ML-r²SCAN predicts that the (0001) surface of NeP2 (P-3m1) (from the bulk band edges) has an electron affinity of 4.08 eV.
ML-r²SCAN gives Ni2HgGeS4(110) (#31) (from the bulk band edges) an electron affinity of 4.79 eV.
ML-HSE06 predicts that alpha-hafnium molybdate(0001) (from the bulk band edges) has an electron affinity of 5.37 eV.
ML-HSE06 predicts that the (100) surface of ZrV2O7 (Pa-3) (from the bulk band edges) has an electron affinity of 5.89 eV.
ML-r2SCAN+U predicts that Pb2PO4(100) (#139) (from the bulk band edges) has an electron affinity of 2.99 eV.
ML-HSE06 gives K4PaU3O12(211) (#229) (from the bulk band edges) an electron affinity of 1.08 eV.
ML-r2SCAN+rVV10 predicts that CsAgTeSe2(001) (#12) (from the bulk band edges) has an electron affinity of 3.02 eV.
ML-r²SCAN gives the (100) surface plane of calcium fluoride phosphate (Ca5(PO4)3F) (#2) (from the bulk band edges) an electron affinity of 0.23 eV.
ML-r²SCAN gives CaSnO2(001) (#14) (from the bulk band edges) an electron affinity of 2.76 eV.
ML-HSE06 predicts that the (011) surface of ZnTe2O7 (I212121) (from the bulk band edges) has an electron affinity of 6.68 eV.
ML-r²SCAN predicts that YBiO4(101) (#1) (from the bulk band edges) has an electron affinity of 5.66 eV.
ML-r²SCAN predicts that MgTiGe3O9(001) (#2) (from the bulk band edges) has an electron affinity of 4.69 eV.
ML-HSE06 gives InBP2(110) (#122) (from the bulk band edges) an electron affinity of 3.62 eV.
ML-r²SCAN predicts that SrAl4S7(110) (#15) (from the bulk band edges) has an electron affinity of 2.88 eV.
ML-HSE06 predicts that Ba4Al2Si2O11(110) (#5) (from the bulk band edges) has an electron affinity of -0.64 eV.
ML-r2SCAN+rVV10 gives the (110) surface of Sr2PrInTe5 (Cmc21) (from the bulk band edges) (remark: 4f levels left out) an electron affinity of 4.05 eV.